These calculated values have been blurred a little, so none is exact.

For Bi substituting for As at the Al0.5Ga0.5As/GaAs(001) heterointerface (1.56×10¹⁴ per cm²), the dopant energy in bulk Al0.5Ga0.5As relative to bulk GaAs at the approximate r2SCAN level of theory is about 0.08 eV.
Evaluating the ΦBn shift for the C_Si defect coordinated to 2 Ge and 2 Si at site 2 in plane 4 of Si0.5Ge0.5/a-Ti0.62(Si,Ge)0.38 junction sample 1 with approximate r2SCAN (VASP, relaxed) gives about -0.05 eV.
[approximate r2SCAN+rVV10] The separation work for titanium aluminide (101) deposited on PdCoO2(01−12) (delafossite structure) (remark: this method failed its lab check) is 4.12 J m-2.
Our approximate r2SCAN+rVV10 with HSE06 band edges estimate of the valence band offset Ev(Cs2TeCl6) − Ev(MoTe2) for cesium tellurium chloride (111) (Fm-3m)/molybdenum ditelluride (0001) (P6_3/mmc) is about -1.91 eV.
Method: approximate r2SCAN+rVV10 with HSE06 band edges; property: barrier height ΦBn; structure: sodium(110) deposited on lanthanum oxybromide (001) (matlockite structure); value: about 0.4 eV.
Applied to He diffusing interstitially in wurtzite aluminum nitride (neutral charge state), approximate r2SCAN gives the upper bound to the energy barrier for migration in three dimensions as about 2.35 eV.
In this work, the association energy (isolated defects minus complex) for neutral defects for a Nb_Ti-V_O pair in rutile titanium dioxide (remark: sensitive to the host's soft mode) at the approximate HSE06 level is -0.5 eV.
We consider Sr3Sn2O7(100) (Cmcm)/barium zinc oxysulfide (010) (Cmcm), for which the approximate r2SCAN+rVV10 with HSE06 band edges conduction band offset Ec(Sr3Sn2O7) − Ec(BaZnOS) is 0.74 eV.
The approximate HSE06 functional places the association energy (isolated defects minus complex) for neutral defects for Ga on Al's site next to interstitial N in wurtzite AlN (P63mc) at 0.21 eV.
For Mg on Si's site next to interstitial H in alpha-quartz SiO2 (P3221), we find the approximate PBE0 association energy (isolated defects minus complex) for Mg_Si²⁻ + H_i¹⁺ -> (Mg_Si-H_i)¹⁻ to be 3.4 eV.
